hexagonal Bi3 Co1 Hf3 Ir2 (space group P-62m, no. 189) by ML-r2SCAN → elastic constant (C44) 57.8 GPa